Estimates, from a fitted model

Each compound, then its ML-estimated formation enthalpy [eV/atom]
GaLiNi<sub>2</sub> = -0.37
ZnPr2S4 = -1.98
Ba<sub>3</sub>H<sub>6</sub>La<sub>6</sub>O<sub>18</sub>Pr<sub>2</sub> = -2.96
BaH<sub>12</sub>O<sub>9</sub>Se<sub>2</sub> = -1.13
Cd0.6Mn0.4H1.5 (Fm-3m) = 0.05
HfMo<sub>2</sub>S<sub>8</sub> = -0.78
SbF5 = -2.26
K<sub>2</sub>Ta<sub>0.7</sub>Sn<sub>0.3</sub>Cl<sub>6</sub> = -1.85
O<sub>3</sub>Zr = -2.89
NdTb<sub>6</sub> = -0.05
O<sub>4</sub>SSr<sub>2</sub> (P2/c, monoclinic) = -2.70
As<sub>2</sub>Au = -0.02
Bi<sub>7</sub>Pb<sub>2</sub>Sb<sub>3</sub>Se<sub>17</sub> = -0.31
Rb2As2H2O5 = -1.52
iron monoantimonide (FeSb) = -0.08
Na<sub>8</sub>SiTe<sub>6</sub> (F-43m, cubic) = -0.91
Br<sub>27</sub>Cs<sub>9</sub>Fe<sub>2</sub>Ti<sub>3</sub> = -1.62
PdGaCl7 = -0.91
CuSn2 = -0.05
Y4Sc2Mn3O12 = -3.40
Sr(BrO3)2 = -0.82
PdTe3 = -0.25
Al<sub>2</sub>N<sub>4</sub>S = -0.72